# Output of a DFT surrogate for real and hypothetical materials

When Ba5SrAlSi2Pt3 (space group R3m) is calculated with ML-r²SCAN+rVV10, the unscreened Drude plasma frequency ħω_p is 2.2 eV.